Predictions of a model fitted to DFT for possibly hypothetical materials

crystal	space group	functional	result
Ti4VMoC3N3	P63/mmc	ML-r2SCAN	modulus of rigidity (G) 210 GPa
Ru₅CuAl₆	No. 71	ML-r2SCAN	formation enthalpy -0.7 eV atom⁻¹